HfN–SiGe(110) interface / ML-r2SCAN with HSE06 band edges (remark: this method failed a lab check) / electron injection barrier 0.8 eV
Hf–O-terminated diamond(110) interface / ML-r2SCAN with HSE06 band edges (remark: this method failed a lab check) / electron injection barrier 3.1 eV
Mo3S4–H-terminated diamond(100) interface / ML-r2SCAN with HSE06 band edges (remark: this method failed a lab check) / electron injection barrier 4.9 eV
LaGe–GaN(000-1) interface / ML-r2SCAN with HSE06 band edges (remark: this method failed a lab check) / electron injection barrier 1.1 eV
ScSn2–AlGaN2(000-1) interface / ML-r2SCAN with HSE06 band edges (remark: this method failed a lab check) / electron injection barrier 1.5 eV
V3Rh–Si(111) interface / ML-r2SCAN with HSE06 band edges (remark: this method failed a lab check) / electron injection barrier 0.5 eV
Zr2Cu–CdSe(0001) interface / ML-r2SCAN with HSE06 band edges (remark: this method failed a lab check) / electron injection barrier -0.5 eV
V3Rh–c-BN(110) interface / ML-r2SCAN with HSE06 band edges (remark: this method failed a lab check) / electron injection barrier 3.0 eV
IrGa–Ge(100) interface / ML-r2SCAN with HSE06 band edges (remark: this method failed a lab check) / electron injection barrier 0.6 eV
MoN–4H-SiC(0001) interface / ML-r2SCAN with HSE06 band edges (remark: this method failed a lab check) / electron injection barrier 1.4 eV
LaPd3 on ZnSe(110) / ML-r2SCAN with HSE06 band edges (remark: this method failed a lab check) / electron injection barrier 0.7 eV
Rh3Te2–ZnTe(001) interface / ML-r2SCAN with HSE06 band edges (remark: this method failed a lab check) / electron injection barrier 1.6 eV
Hf3Si2–6H-SiC(000-1) interface / ML-r2SCAN with HSE06 band edges (remark: this method failed a lab check) / electron injection barrier 0.9 eV
RhSi on β-Ga2O3(-201) / ML-r2SCAN with HSE06 band edges (remark: this method failed a lab check) / electron injection barrier 0.1 eV
TaRu–diamond(111) interface / ML-r2SCAN with HSE06 band edges (remark: this method failed a lab check) / electron injection barrier 4.2 eV
CuAl2–GaN(10-10) interface / ML-r2SCAN with HSE06 band edges (remark: this method failed a lab check) / electron injection barrier 0.8 eV
TiTe–Si(111) interface / ML-r2SCAN with HSE06 band edges (remark: this method failed a lab check) / electron injection barrier 0.3 eV
Be5Au on ZnO(000-1) / ML-r2SCAN with HSE06 band edges (remark: this method failed a lab check) / electron injection barrier 0.0 eV
Pd on AlGaN2(10-10) / ML-r2SCAN with HSE06 band edges (remark: this method failed a lab check) / electron injection barrier 2.4 eV
TaB2 on AlAs(001) / ML-r2SCAN with HSE06 band edges (remark: this method failed a lab check) / electron injection barrier 0.7 eV
RhSn2–diamond(111) interface / ML-r2SCAN with HSE06 band edges (remark: this method failed a lab check) / electron injection barrier 4.2 eV
PdCu3–AlSb(001) interface / ML-r2SCAN with HSE06 band edges (remark: this method failed a lab check) / electron injection barrier 1.0 eV
Ta2Ni on Ga2AsSb(001) / ML-r2SCAN with HSE06 band edges (remark: this method failed a lab check) / electron injection barrier 0.2 eV
Pd5B2–4H-SiC(000-1) interface / ML-r2SCAN with HSE06 band edges (remark: this method failed a lab check) / electron injection barrier 1.2 eV